{"formula": "amorphous Si72La28 oxide", "xc": "ML-r²SCAN", "remark": "a learned potential made the glass", "energy of formation [eV atom⁻¹]": -3.14}
{"formula": "non-crystalline Ge₁₂S₈₀Si₈", "xc": "ML-r2SCAN+D3", "remark": "a learned potential made the glass", "energy of formation [eV atom⁻¹]": -0.21}